{"formula": "Bi2WO7", "sg": "#2", "case": "substitutional Na impurity at the W site", "xc": "ML-r2SCAN with HSE06 band edges", "remark": "further charges may be stable", "(0/−) defect level above the top of the valence band [eV]": 0.8}
{"formula": "BaAg2F8", "sg": "I422", "case": "F vacancy", "xc": "ML-HSE", "remark": "further charges may be stable", "(0/−) defect level above the top of the valence band [eV]": 3.7}
{"formula": "garnet-type Ca3In2Si3O12", "case": "substitutional Na impurity at the Ca site", "xc": "ML-r2SCAN with HSE06 band edges", "remark": "further charges may be stable", "(0/−) defect level above the top of the valence band [eV]": 1.6}
{"formula": "Cu2TiSe3", "sg": "C2/m", "case": "Cu vacancy", "xc": "ML-HSE", "remark": "further charges may be stable", "(0/−) defect level above the top of the valence band [eV]": 0.0}
{"formula": "Sr2TiSiO6", "sg": "#19", "case": "Ti vacancy", "xc": "ML-r2SCAN with HSE06 band edges", "remark": "further charges may be stable", "(0/−) defect level above the top of the valence band [eV]": 1.7}
{"formula": "In2Ti2O7", "sg": "#15", "case": "interstitial Ti", "xc": "ML-DD-RSH-CAM", "remark": "further charges may be stable", "(0/−) defect level above the top of the valence band [eV]": 5.6}
{"formula": "Ba2OTe", "sg": "#129", "case": "substitutional K impurity at the Ba site", "xc": "ML-DD-RSH-CAM", "remark": "further charges may be stable", "(0/−) defect level above the top of the valence band [eV]": 0.5}
{"formula": "BaCu2Se2", "sg": "Pnma", "case": "interstitial H", "xc": "ML-DD-RSH-CAM", "remark": "further charges may be stable", "(0/−) defect level above the top of the valence band [eV]": 1.0}
{"formula": "Mg2ZnSeS2", "sg": "#36", "case": "substitutional Li impurity at the Zn site", "xc": "ML-HSE", "remark": "further charges may be stable", "(0/−) defect level above the top of the valence band [eV]": 0.7}
{"formula": "Sc2Cr3O12", "sg": "#60", "case": "antisite Sc on the Cr sublattice", "xc": "ML-r2SCAN with HSE06 band edges", "remark": "further charges may be stable", "(0/−) defect level above the top of the valence band [eV]": 2.4}
{"formula": "MgGeN2", "sg": "I-42d", "case": "Al on Mg's site", "xc": "ML-r2SCAN with HSE06 band edges", "remark": "further charges may be stable", "(0/−) defect level above the top of the valence band [eV]": 4.0}
{"formula": "CaZrAs2", "sg": "#122", "case": "substitutional Al impurity at the Zr site", "xc": "ML-HSE", "remark": "further charges may be stable", "(0/−) defect level above the top of the valence band [eV]": 0.2}
{"formula": "SiC", "sg": "#156", "case": "substitutional B impurity at the Si site", "xc": "ML-r2SCAN with HSE06 band edges", "remark": "further charges may be stable", "(0/−) defect level above the top of the valence band [eV]": 0.4}
{"formula": "SrLaSbTe", "sg": "#160", "case": "substitutional Li impurity at the Sr site", "xc": "ML-DD-RSH-CAM", "remark": "further charges may be stable", "(0/−) defect level above the top of the valence band [eV]": 0.0}
{"formula": "K4Cr11GaP2S25", "sg": "#7", "case": "S vacancy", "xc": "ML-HSE", "remark": "further charges may be stable", "(0/−) defect level above the top of the valence band [eV]": 1.6}
{"formula": "Cu2HgSiSe3S", "sg": "#8", "case": "substitutional N impurity at the Se site", "xc": "ML-r2SCAN with HSE06 band edges", "remark": "further charges may be stable", "(0/−) defect level above the top of the valence band [eV]": 0.1}
{"formula": "Fe2SiO5", "sg": "Cmcm", "case": "Mg on Fe's site", "xc": "ML-r2SCAN with HSE06 band edges", "remark": "further charges may be stable", "(0/−) defect level above the top of the valence band [eV]": 1.1}
{"formula": "ordered SrTe0.5Se0.5", "sg": "#8", "case": "Se vacancy", "xc": "ML-HSE", "remark": "further charges may be stable", "(0/−) defect level above the top of the valence band [eV]": 2.9}
{"formula": "Sr2Sn", "sg": "#62", "case": "Sr vacancy", "xc": "ML-r2SCAN with HSE06 band edges", "remark": "further charges may be stable", "(0/−) defect level above the top of the valence band [eV]": 0.0}
{"formula": "ordered In0.2Al0.8Sb", "sg": "#44", "case": "substitutional Hf impurity at the Al site", "xc": "ML-r2SCAN+rVV10 with HSE06 band edges", "remark": "further charges may be stable", "(0/−) defect level above the top of the valence band [eV]": 1.3}
{"formula": "CsK2Mg2F7", "sg": "#139", "case": "H interstitial", "xc": "ML-HSE", "remark": "further charges may be stable", "(0/−) defect level above the top of the valence band [eV]": 6.3}
{"formula": "Li2MgTlS4", "sg": "#31", "case": "S vacancy", "xc": "ML-r2SCAN with HSE06 band edges", "remark": "further charges may be stable", "(0/−) defect level above the top of the valence band [eV]": 1.9}
{"formula": "BaHf(BO3)2", "sg": "#167", "case": "substitutional Ge impurity at the B site", "xc": "ML-HSE", "remark": "further charges may be stable", "(0/−) defect level above the top of the valence band [eV]": 3.5}
{"formula": "ZnBe3Te4", "sg": "#215", "case": "substitutional Cr impurity at the Zn site", "xc": "ML-r2SCAN with HSE06 band edges", "remark": "further charges may be stable", "(0/−) defect level above the top of the valence band [eV]": 1.4}
{"formula": "AgZn2InSe4", "sg": "#121", "case": "antisite Zn on the In sublattice", "xc": "ML-HSE", "remark": "further charges may be stable", "(0/−) defect level above the top of the valence band [eV]": 0.1}
{"formula": "Ca4Ta2O9", "sg": "#14", "case": "substitutional Co impurity at the Ta site", "xc": "ML-HSE", "remark": "further charges may be stable", "(0/−) defect level above the top of the valence band [eV]": 1.1}
{"formula": "LiInSe2", "sg": "Pna21", "case": "Zn on In's site", "xc": "ML-r2SCAN+rVV10 with HSE06 band edges", "remark": "further charges may be stable", "(0/−) defect level above the top of the valence band [eV]": 0.6}
{"formula": "Dy3VCuSn4Se11", "sg": "#148", "case": "vanadium vacancy", "xc": "ML-r2SCAN with HSE06 band edges", "remark": "further charges may be stable; 4f levels left out", "(0/−) defect level above the top of the valence band [eV]": 0.1}
{"formula": "ordered Hf0.5Ti0.5O2", "sg": "#2", "case": "substitutional Nb impurity at the Hf site", "xc": "ML-HSE", "remark": "further charges may be stable", "(0/−) defect level above the top of the valence band [eV]": 4.2}
{"formula": "Sr2(NO3)(OH)3", "sg": "P-62m", "case": "C on O's site", "xc": "ML-HSE", "remark": "further charges may be stable", "(0/−) defect level above the top of the valence band [eV]": 3.7}
{"formula": "Au3ScO6", "sg": "#2", "case": "substitutional Cl impurity at the O site", "xc": "ML-HSE", "remark": "further charges may be stable", "(0/−) defect level above the top of the valence band [eV]": 2.4}